Output of a DFT surrogate for materials that may not exist (not calculations).

orthorhombic NbRu₃Ta₂ (Pmma), (311) facet / ML-r²SCAN / work function φ 4.48 eV